Surrogate-model predictions

crystal  system  method  result
bixbyite yttrium sesquioxide  defect pair of Al substituting for Y and vanadium at an interstitial site  estimated HSE06  association energy (positive means attraction) for (Al_Y–vanadium_i) (q = +4) from Al_Y (q = +1) + vanadium_i (q = +3) 0.35 eV
monoclinic HfO2  first-neighbour pair formed by the Na-on-Hf substitution and one Ta atom in place of a host Hf atom  estimated HSE06  Fermi-level-dependent binding energy at the host's own trapped hole's level -0.12 eV